Surrogate-model predictions

* rhombohedral antimony(0001)/tetragonal gold(I) iodide (001) junction: surrogate r2SCAN+rVV10 (remark: this method failed a lab check: work of separation) separation work 0.21 J m-2
* ζ-Fe2N-type divanadium carbide (111)/tetragonal boron arsenate (100) junction: surrogate r2SCAN+rVV10 (remark: this method failed a lab check: work of separation) separation work 2.54 J m-2